* Cs₃AtO₄ (Imm2, #44): ML-hybrid DFT (HSE06) predicted SOC-corrected band gap 3.0 eV
* C7H5Cl2NO2 (R-3m): ML-r2SCAN+rVV10 energy separation ΔE to the next valence band 0.01 eV